Machine-learning estimates, not calculations

estimated r2SCAN+rVV10 predicts that Fm-3m Rh(111) on C2/m Ca3V2O8(100) (remark: this method failed a lab check: work of separation) has a W_sep of 1.1 J/m². estimated r2SCAN+rVV10 gives P42/mnm MnO2(100) with a P42/mnm IrO2(101) overlayer (remark: this method failed a lab check: work of separation) a W_sep of 3.4 J/m². estimated r2SCAN+rVV10 gives Pnma LaScO3(111) with a Pnnm CaCl2(110) overlayer a W_sep of 0.9 J/m². estimated r2SCAN+rVV10 predicts that I4/mmm Y2BiO2(103) on Pm-3m AuZn(110) has a W_sep of 1.3 J/m². estimated r2SCAN+rVV10 predicts that P6/mmm SrAg5(0001) with a Pm-3m YPt3(100) overlayer has a W_sep of 3.2 J/m². estimated r2SCAN+rVV10 gives P6/mmm YCu5(11-21) on Pa-3 RuTe2(100) (remark: this method failed a lab check: work of separation) a W_sep of 2.3 J/m². estimated r2SCAN+rVV10 gives Na(110)/CuAl2-structured W2B(101) (remark: this method has passed no lab check, and failed one on pairs that react) a W_sep of 1.5 J/m². estimated r2SCAN+rVV10 gives P41212 Ti5Si4(001) on P-6m2 ZrTe(11-20) a W_sep of 2.4 J/m². estimated r2SCAN+rVV10 gives Fm-3m HfN(100) on Fm-3m Pd(100) a W_sep of 4.1 J/m². estimated r2SCAN+rVV10 predicts that R-3m Cs2O(10-14) with an Aem2 Bi2TeO5(100) overlayer has a W_sep of 0.4 J/m². estimated r2SCAN+rVV10 gives R-3m HgIn(01-12) with a P6/mmm YCo5(11-21) overlayer a W_sep of 2.7 J/m². estimated r2SCAN+rVV10 gives Cmcm InPO4(011) with a Pnma IrSi(011) overlayer (remark: this method failed a lab check: work of separation) a W_sep of 1.4 J/m².